Crystal  Space group  Theory  Remark  Result
orthorhombic CaZrO<sub>3</sub>(001) with a monoclinic Ir<sub>4</sub>Si<sub>5</sub>(001) overlayer  -  ML-r²SCAN+rVV10 with HSE06 band edges  this method failed a lab check  φ<sub>Bn</sub> 1.2 eV
monoclinic Ba<sub>7</sub>InNi<sub>5</sub>Se<sub>2</sub>O<sub>22</sub>  P2<sub>1</sub>, monoclinic  ML-r²SCAN+U  -  enthalpy of formation -1.9 eV per atom
trigonal strontium protactinium tantalum oxide (Sr<sub>3</sub>PaTa<sub>5</sub>O<sub>18</sub>)  P321, trigonal  ML-DFT-r2SCAN  -  electronic dielectric constant 4.0
hexagonal intermetallic GdAl<sub>2</sub>  P6/mmm, hexagonal  ML-DFT-r2SCAN  -  resistivity ρ at 300 K 27 uOhm cm